# Estimates from a network trained on simulations for real and hypothetical materials (not simulated directly)

La<sub>2</sub>InGe<sub>3</sub> [P-4m2, tetragonal] was studied in ML-r2SCAN, where its bulk modulus equals 64 GPa.